{"formula": "Tb2Pt2Sn", "sg": "P4/mbm, no. 127", "xc": "ML-r2SCAN", "optical reflectivity R at 633 nm [%]": 52.0}
{"formula": "V3Ag3TeF5", "sg": "Pmmn", "xc": "ML-r2SCAN", "optical reflectivity R at 633 nm [%]": 34.4}
{"formula": "ScNbNi2B2Mo2", "sg": "P4mm", "xc": "ML-r2SCAN", "optical reflectivity R at 633 nm [%]": 57.1}
{"formula": "Ca3InO3", "sg": "I-43d, no. 220", "xc": "ML-r2SCAN", "optical reflectivity R at 633 nm [%]": 29.5}
{"formula": "MnAl2Sn", "sg": "P1, no. 1", "xc": "ML-r2SCAN", "optical reflectivity R at 633 nm [%]": 57.0}
{"formula": "Sr2PtCu6Sn", "sg": "R-3m, no. 166", "xc": "ML-r2SCAN", "optical reflectivity R at 633 nm [%]": 59.9}
{"formula": "MnNi2InC", "sg": "P4/mmm, no. 123", "xc": "ML-r2SCAN", "optical reflectivity R at 633 nm [%]": 47.9}
{"formula": "CaCu4Ga2Al", "sg": "R-3m, no. 166", "xc": "ML-r2SCAN", "optical reflectivity R at 633 nm [%]": 67.0}
{"formula": "CaScIr", "sg": "P-62m, no. 189", "xc": "ML-r2SCAN", "optical reflectivity R at 633 nm [%]": 52.7}
{"formula": "Zr4Sn2W3", "sg": "C2/m, no. 12", "xc": "ML-r2SCAN", "optical reflectivity R at 633 nm [%]": 53.0}
{"formula": "RbSr4Ag2Bi2Au6", "sg": "R3, no. 146", "xc": "ML-r2SCAN+rVV10", "optical reflectivity R at 633 nm [%]": 48.7}
{"formula": "Hf2WNiCu2Al3", "sg": "Amm2, no. 38", "xc": "ML-r2SCAN", "optical reflectivity R at 633 nm [%]": 53.3}